Estimates for ideal, clean interfaces

At the surrogate r²SCAN+rVV10 level, WC-type ZrTe(11-20) on top of orthorhombic perovskite NaMgF3(010) (remark: this method failed a lab check: work of separation) shows a work of separation of 0.64 J/m^2.
At the surrogate r²SCAN+rVV10 level, Immm V3B4(112) on Fddd RuAl2(001) (remark: this method failed a lab check: work of separation) shows a work of separation of 3.73 J/m^2.
According to surrogate r²SCAN+rVV10, the Ni(001)–Zr-terminated Zr2SnC(0001) interface (remark: this method has passed no lab check, and failed one on pairs that react) has a work of separation of 4.85 J/m^2.
At the surrogate r²SCAN+rVV10 level, tetragonal CuMnAs(100) on top of cubic TiIr3(100) shows a work of separation of 4.12 J/m^2.